These calculated values have been blurred a little, so none is exact.

If you need the GB segregation energy E_seg per defect for the (10-14) ruthenium grain boundary containing an interstitial oxygen impurity in cavity 1, approximate r2SCAN (Ansatz, on a learned potential's structure, grain ang: 14, mesh ang: 32, relaxed ang: 10) gives about -2.1 eV.
Using approximate r²SCAN, we find that the (−/2−) thermodynamic transition level above the valence band edge for the complex formed by titanium substituting for hafnium and gallium substituting for hafnium in monoclinic HfO4Zr (Pc, #7, ordered mixed crystal) is 3.0 eV.
Estimated (2+/0) thermodynamic transition level below the conduction band edge for the complex formed by lanthanum substituting for aluminum and carbon substituting for oxygen in sapphire (Al2O3) (remark: the host may rearrange around C_O–La_Al(+2)) (approximate HSE): 4.55 eV.
This section concerns In for Si in plane 2 (site 1, with 4 Si as neighbours) at a contact of amorphous Ti0.50Si0.50 on Si, sample 17, whose segregation energy relative to the bulk in approximate r2SCAN (VASP, relaxed) is -0.6 eV.
Approximate PBE0 | the complex formed by tantalum substituting for hafnium and magnesium substituting for hafnium in orthorhombic HfO2 (Pca2_1, #29) (remark: some electrons of Mg_Hf–Ta_Hf(-6) may be the host's own; Mg_Hf–Ta_Hf(-6) may not be converged; some electrons of Ta_Hf(-4) may be the host's own) | binding energy E_b (Mg_Hf[2−] + Ta_Hf[4−] → (Mg_Hf–Ta_Hf)[6−], energy cost of separating the pair) | -1.12 eV
The approximate r²SCAN number for the metastable (2+/+) thermodynamic transition level above the valence band edge of the complex formed by the oxygen vacancy and hafnium substituting for germanium in quartz-type GeO2 is about 2.48 eV.
Here the impurity segregation energy (interface minus bulk Si0.75Ge0.25) for the Si0.75Ge0.25/Si(110) heterostructure with an interfacial Ge or Si atom replaced by Tl (sheet concentration of 1.19×10¹⁴ atoms/cm²) (remark: the alloy is an ordered stand-in) is given by approximate HSE as about 0.07 eV.
Method: approximate HSE06 + SOC; property: E_v(Si) - E_v(Si0.75Ge0.21875Sn0.03125); structure: the interface of Si with Si0.75Ge0.21875Sn0.03125, (110) orientation, at the in-plane lattice constant of Si; value: about -0.2 eV.
